Approximate values: calculated results with some random noise added.

The approximate r2SCAN value of the partition energy (inside Al0.25Ga0.75As less inside GaAs) for Cd in place of Al or Ga at the interface of Al0.25Ga0.75As on GaAs(001) (1.56×10¹⁴ per cm²) is about 0.0 eV.
Approximate r2SCAN (VASP, relaxed) | substitutional C on Si site 6 (4 Ti, 1 Ge and 1 Si neighbors) in the amorphous Ti0.50(Si,Ge)0.50 contact layer on Si0.5Ge0.5 (sample 12) | shift of the electron barrier | -0.14 eV
With approximate HSE06, the energy relative to the main interface site (in place of Ga, in the first atomic layer of GaAs) for a substitutional Al impurity (Ga or In site) at the In0.25Ga0.75As/GaAs(001) interface (sheet concentration of 1.56×10¹⁴ atoms/cm²) is about -0.03 eV.
Checked the approximate r2SCAN+rVV10 with HSE06 band edges conduction offset (film less substrate) for Li3NbO4(100) [I-43m] grown on CaSe(100) [Fm-3m] and got about -0.23 eV.
